Surrogate-model predictions

V(110) deposited on B-terminated Ta2B(001) was studied in ML-estimated r2SCAN+rVV10 (remark: this method has passed no lab check, and failed one on pairs that react), where its work of separation equals 5.55 J/m².

the CsCl-type ErMg(111)/orthorhombic IrGe(101) interface was studied in ML-estimated r2SCAN+rVV10, where its work of separation equals 3.46 J/m².

Fd-3m PrMg2(111) on Pnma HfSi(110) was studied in ML-estimated r2SCAN+rVV10, where its work of separation equals 2.26 J/m².

Within ML-estimated r2SCAN+rVV10, I41/amd MoB(001) on Pa-3 PdSb2(110) is found to have a work of separation of 2.44 J/m².

Im-3m Nb(100) on Fm-3m Ni(111) was studied in ML-estimated r2SCAN+rVV10, where its work of separation equals 4.25 J/m².

Within ML-estimated r2SCAN+rVV10, the cubic V3Si(100)/tetragonal Mn2Au(103) interface is found to have a work of separation of 3.32 J/m².

Within ML-estimated r2SCAN+rVV10, the tetragonal VNi3(101)/cubic SrTl(110) interface is found to have a work of separation of 2.83 J/m².

Pm-3n Nb3Au(100) on P42/nmc ZrO2(001) was studied in ML-estimated r2SCAN+rVV10 (remark: this method failed a lab check: work of separation), where its work of separation equals 2.4 J/m².

the cubic SrO(100)/cubic KMgF3(100) interface was studied in ML-estimated r2SCAN+rVV10, where its work of separation equals 0.6 J/m².

the monoclinic Sr2B2O5(001)/hexagonal AlN(11-20) interface was studied in ML-estimated r2SCAN+rVV10, where its work of separation equals 1.41 J/m².

Within ML-estimated r2SCAN+rVV10, I4/mcm RbN3(112) on P21/c As2S3(010) is found to have a work of separation of 0.26 J/m².

the cubic ZrRh3(110)/orthorhombic AuSn4(110) interface was studied in ML-estimated r2SCAN+rVV10, where its work of separation equals 3.6 J/m².

Within ML-estimated r2SCAN+rVV10, Imm2 Cu2SnTe3(101) on Fd-3m LiZn(111) is found to have a work of separation of 1.36 J/m².

Within ML-estimated r2SCAN+rVV10, the orthorhombic Ca2Si(001)/orthorhombic perovskite BaTiO3(100) interface is found to have a work of separation of 2.12 J/m².

the cubic LaB6(111)/D019 Ti3Al(0001) interface was studied in ML-estimated r2SCAN+rVV10, where its work of separation equals 3.98 J/m².

Within ML-estimated r2SCAN+rVV10, Pm-3m CoGa(110) on Pnma Sr3SiO(100) (remark: this method failed a lab check: work of separation) is found to have a work of separation of 1.44 J/m².